Machine-learning estimates, not calculations

ML-predicted r2SCAN+rVV10 predicts that a tetragonal Nb$_{4}$N$_{5}$(100)/tetragonal BaHI(001) stack (remark: this method failed a lab check: work of separation) has a work of separation of 0.4 J/m².

ML-predicted r2SCAN+rVV10 predicts that an orthorhombic Cu$_{2}$SnTe$_{3}$(121)/orthorhombic Te$_{2}$SO$_{7}$(010) stack (remark: this method failed a lab check: work of separation) has a work of separation of 0.18 J/m².

ML-predicted r2SCAN+rVV10 gives a cubic Rh(100)/SiO$_{2}$(001) (I$\bar{4}$2d) stack (remark: this method failed a lab check: work of separation) a work of separation of 2.02 J/m².

ML-predicted r2SCAN+rVV10 predicts that a CuZn(110) coating on NiSi(011) (remark: this method has passed no lab check, and failed one on pairs that react) has a work of separation of 2.73 J/m².

ML-predicted r2SCAN+rVV10 predicts that Pnma Ir3Si4(100) on Pnma NiGe(101) has a work of separation of 3.02 J/m².

ML-predicted r2SCAN+rVV10 predicts that Fm-3m DyH2(111) on Fm-3m YH2(111) has a work of separation of 1.82 J/m².

ML-predicted r2SCAN+rVV10 predicts that a monoclinic Pd$_{7}$Se$_{2}$(001)/orthorhombic Ba$_{3}$GeO(010) stack (remark: this method failed a lab check: work of separation) has a work of separation of 1.81 J/m².

ML-predicted r2SCAN+rVV10 gives a cubic CuAu$_{3}$(111)/cubic TaIr$_{3}$(111) stack a work of separation of 3.76 J/m².